All results below come from a machine-learned surrogate that estimates what the named method would give; none is a calculation or measurement. Some random noise has been added.

For a system consisting of the Nb interstitial and the H-on-O substitution on neighbouring sites in β-Ga2O3 (remark: all defects neutral), the surrogate HSE06 pair binding energy is about 0.9 eV.
At the surrogate HSE06 level, the binding energy for zinc-blende InP with interstitial Mo sitting right next to Mn at an interstitial site (remark: all defects neutral) is about 2.6 eV.
Surrogate HSE06 predicts the binding energy (energy released when two neutral defects form a neutral pair) for one Sn atom in place of a host Si atom and interstitial Pt in adjacent positions in the β-Si3N4 lattice to be about 0.9 eV.
For the nearest-neighbour pair of P at a site normally held by S and C at a site normally held by S in ZnS (F-43m), we find the surrogate HSE06 complex binding energy (sum of the two neutral formation energies minus that of the neutral pair) to be about 0.9 eV.
Next is W at an interstitial site and the Bi-on-C substitution in adjacent positions in the SiC (P63mc) lattice, where surrogate HSE06 puts the defect binding energy (pair and separate parts all uncharged, positive means bound) at 0.7 eV.
For a system consisting of the Na interstitial directly beside the B_i defect in La2O3, the surrogate HSE06 neutral-state binding energy is 1.6 eV.
For reference, the surrogate HSE06 defect-pair binding energy for a pair of adjacent defects in GaSb (F-43m) comprising Cr at an interstitial site and one Ti atom in an interstitial position (remark: all defects neutral) is about 1.8 eV.
[surrogate HSE06] The neutral complex binding energy for the N_O substitutional defect adjacent to the P-on-O substitution in zircon, ZrSiO4 is 1.2 eV.
According to surrogate HSE06, the pairwise binding energy for an extra S atom between lattice sites paired with La occupying one In site at nearest-neighbour distance in In0.5Ga0.5As, with In and Ga in alternate (001) planes (the real alloy is mostly random) (remark: all defects neutral) equals 0.9 eV.
Checked the surrogate HSE06 binding energy (neutral pair relative to its separate neutral parts, positive if bound) for a defect pair in monolayer MoTe2 with Sc at a site normally held by Te next to Ba occupying one Te site and got 0.5 eV.
At the surrogate HSE06 level, the binding energy (energy released when two neutral defects form a neutral pair) for monolayer WS2 containing the Zr adatom and the V_W defect as nearest neighbours is about 7.6 eV.
With the surrogate HSE06 functional, the binding energy (separated minus paired, all defects neutral) for vanadium substituting for Si as a nearest neighbour of substitutional Ni on the Si site in 4H-SiC works out to 3.1 eV.
For a system consisting of hexagonal La2O3 with Y at a site normally held by La sitting right next to Ge on the La sublattice, the surrogate HSE06 pair dissociation energy (energy needed to split the neutral pair into isolated neutral defects) is 0.54 eV.
The surrogate HSE06 functional places the binding energy (drop in energy from two distant neutral defects to one neutral pair) for orthorhombic Si2N2O containing the B-on-N substitution and interstitial N as nearest neighbours at 4.6 eV.
